Estimates, from a fitted model

Columns: ML-estimated thermal conductivity [W/(m K)]; ML-estimated Young's modulus [GPa]; ML-estimated enthalpy of formation [eV/atom]
Cd2Be4GeC2: 9.1 219 0.00
Cu0.88Ag0.1Al0.9Ga0.1Se2: 1.74 72 -0.75
Ca4YBi3O10: 1.37 90 -2.5
CuBiSF2: 0.92 70 -1.4
Zr0.8Sc0.2O1.9091: 2.54 233 -3.8
Ir0.67S1.96Sb0.04: 8.9 175 -0.46
LiAlS2: 10.4 60 -1.5
NaCa2F5: 3.72 82 -3.9
Ba2Pr3Cr3Pb2O15: 1.50 114 -2.7
SbTe0.05S0.95Br: 0.90 27.8 -0.47
Ba4Hf3S10: 1.02 87 -2.1
Cd5InGaTe8: 1.21 37.9 -0.46
Rb2NaTlH2S3: 0.66 19.1 -0.80
TmPtP: 13.6 147 -1.4
K0.25Cs0.75Bi3Se5: 0.496 37.3 -0.52
Co0.1Ga2Ni0.9O4: 5.6 210 -2.0